Calculated results with some random noise added

ordered Hf₀.₅Zr₀.₅O₂ (Pc), W–N defect pair (W_Hf–N_O), ordered alloy structure / approximate DFT-HSE06 (remark: some electrons of N_O–W_Hf(-5) may be the host's own; N_O–W_Hf(-5) may not be converged; some electrons of W_Hf(-4) may be the host's own; a level of N_O–W_Hf may be missing) / binding energy (positive if they attract) (N_O(-1) + W_Hf(-4) → N_O–W_Hf(-5)) -0.73 eV
beta-trisilicon tetranitride, vacancy–Ge defect pair (Vac_Si–Ge_Si) / approximate DFT-HSE06 (remark: Ge_Si–v_Si can rearrange into a lower defect; v_Si can rearrange into a lower defect) / binding energy (positive if they attract) (between neutral defects) 0.3 eV